Machine-learning estimates, not calculations

Within surrogate r²SCAN+rVV10, Pm-3m YMg(100) on Ima2 Sr2In2O5(100) (remark: this method failed a lab check: work of separation) is found to have a separation work of 4.37 J m-2.

Pm-3m HfRu(111) on Pm-3m MgPd(110) was studied in surrogate r²SCAN+rVV10, where its separation work equals 3.07 J m-2.

Fm-3m Cu(100) on Pm-3m MgAu(111) was studied in surrogate r²SCAN+rVV10, where its separation work equals 2.49 J m-2.

Within surrogate r²SCAN+rVV10, a film of Sn(100) on Ru-terminated RuSi(111) (caesium chloride structure) (remark: this method has passed no lab check, and failed one on pairs that react) is found to have an ideal work of separation (W_sep) of 2.59 J m-2.

C2/c V2Se9(110) on P63/mmc MoS2(0001) was studied in surrogate r²SCAN+rVV10, where its separation work equals 0.17 J m-2.

a W2B(001)/CrB4(101) junction was studied in surrogate r²SCAN+rVV10, where its separation work equals 5.7 J m-2.

Pnma IrSi(101) on C2/c GdNbO4(110) was studied in surrogate r²SCAN+rVV10 (remark: this method failed a lab check: work of separation), where its separation work equals 1.21 J m-2.

a SiGe(110)/Ar(100) junction was studied in surrogate r²SCAN+rVV10, where its separation work equals 0.1 J m-2.

Fd-3m SrPd2(100) on Pnnm RuAs2(101) was studied in surrogate r²SCAN+rVV10 (remark: this method failed a lab check: work of separation), where its separation work equals 2.29 J m-2.

a film of V(110) on BaSO4(100) (baryte structure) was studied in surrogate r²SCAN+rVV10 (remark: this method failed a lab check: a work of adhesion's change between two substrates), where its ideal work of separation (W_sep) equals 0.97 J m-2.

a Nb5Si3(110)/V2C(110) junction was studied in surrogate r²SCAN+rVV10, where its separation work equals 4.77 J m-2.

Within surrogate r²SCAN+rVV10, P21/m ZrTe3(10-1) on F-43m SiGe(110) (remark: this method failed a lab check: work of separation) is found to have a separation work of 1.39 J m-2.